{"formula": "As2GeB2O7", "sg": "P-42_1m, #113", "xc": "ML-HSE06", "predicted band gap E_g [eV]": 4.57}
{"formula": "Rb8ZrMo6O24", "sg": "C2/m, #12", "xc": "ML-HSE06", "predicted band gap E_g [eV]": 5.54}
{"formula": "Ra3Y2Cu2PtO10", "sg": "P-1, #2", "xc": "ML-HSE06", "predicted band gap E_g [eV]": 3.32}
{"formula": "USbAs", "sg": "P4/nmm, #129", "xc": "ML-HSE06", "predicted band gap E_g [eV]": 0.00}
{"formula": "SnSi2O5", "sg": "Pna2_1, #33", "xc": "ML-HSE06", "predicted band gap E_g [eV]": 4.46}
{"formula": "KEuZnO3", "sg": "C2/m, #12", "xc": "ML-HSE06", "predicted band gap E_g [eV]": 2.95}
{"formula": "KMg2InF8", "sg": "Cmmm, #65", "xc": "ML-HSE06", "predicted band gap E_g [eV]": 7.36}
{"formula": "Be3S8", "sg": "R-3, #148", "xc": "ML-HSE06", "predicted band gap E_g [eV]": 2.36}
{"formula": "HgBe2Te3", "sg": "I-4m2, #119", "xc": "ML-GW (G₀W₀@HSE06)", "predicted band gap E_g [eV]": 2.31}
{"formula": "KLiSnS2", "sg": "C2/m, #12", "xc": "ML-HSE06", "predicted band gap E_g [eV]": 2.26}
{"formula": "CsRbBeI4", "sg": "P21/m", "xc": "ML-HSE06", "predicted band gap E_g [eV]": 4.85}
{"formula": "Ta(S2O5)(SO4)", "sg": "Cc, #9", "xc": "ML-HSE06", "predicted band gap E_g [eV]": 1.62}